Machine-learning estimates, not calculations

ML-estimated r2SCAN+rVV10 gives P63/mmc Ti(0001) on P4/mmm SrNb4O6(001) a work of separation (WoS) of 2.6 J m⁻².
ML-estimated r2SCAN+rVV10 gives a Ta(110)/SrGa$_4$O$_7$(001) stack (remark: this method failed a lab check: work of separation) a work of separation (WoS) of 2.86 J m⁻².
ML-estimated r2SCAN+rVV10 predicts that a Cu$_3$Al(001)/SiO$_2$(101) [P4$_1$2$_1$2] stack (remark: this method failed a lab check: work of separation) has a work of separation (WoS) of 2.1 J m⁻².
ML-estimated r2SCAN+rVV10 predicts that a Zr$_5$Si$_3$(10$\bar{1}$1)/cubic La(111) stack has a work of separation (WoS) of 2.48 J m⁻².
ML-estimated r2SCAN+rVV10 predicts that a Ge(100)/CaMg$_2$Sb$_2$(0001) stack has a work of separation (WoS) of 0.96 J m⁻².
ML-estimated r2SCAN+rVV10 predicts that P63/mmc Ti2AlC(0001) on P63/m Si3N4(10-10) (remark: this method failed a lab check: work of separation) has a work of separation (WoS) of 4.21 J m⁻².
ML-estimated r2SCAN+rVV10 predicts that P-6m2 LiPd(10-10) on P63/mmc MoS2(0001) (remark: this method failed a lab check: work of separation) has a work of separation (WoS) of 1.39 J m⁻².
ML-estimated r2SCAN+rVV10 gives Pmmn Ag3Sn(001) on P-3m1 Ho2O2Se(01-11) (remark: this method failed a lab check: work of separation) a work of separation (WoS) of 0.78 J m⁻².
ML-estimated r2SCAN+rVV10 predicts that a Nb(111)/Nd$_2$O$_2$S(0001) stack (remark: this method failed a lab check: work of separation) has a work of separation (WoS) of 1.91 J m⁻².
ML-estimated r2SCAN+rVV10 gives a HfIr$_3$(111)/Ti$_3$AlC$_2$(0001) stack a work of separation (WoS) of 5.64 J m⁻².
ML-estimated r2SCAN+rVV10 predicts that a CaTe(100)/Ba$_2$Bi$_2$O$_5$(100) stack has a work of separation (WoS) of 0.57 J m⁻².
ML-estimated r2SCAN+rVV10 gives Fd-3m Co3O4(100) on Pbca ZnSb(100) a work of separation (WoS) of 2.19 J m⁻².
ML-estimated r2SCAN+rVV10 predicts that a ZrW$_2$(110)/TiSi$_2$(021) [Cmcm] stack has a work of separation (WoS) of 4.65 J m⁻².
ML-estimated r2SCAN+rVV10 predicts that an Ac(111)/ZrB$_2$(10$\bar{1}$1) stack has a work of separation (WoS) of 2.31 J m⁻².
ML-estimated r2SCAN+rVV10 predicts that an Ag(100)/MgRh$_2$O$_4$(110) stack (remark: this method failed a lab check: work of separation) has a work of separation (WoS) of 2.09 J m⁻².
ML-estimated r2SCAN+rVV10 predicts that I4/mmm Y2BiO2(001) on P21/c Pd7Se2(001) has a work of separation (WoS) of 3.22 J m⁻².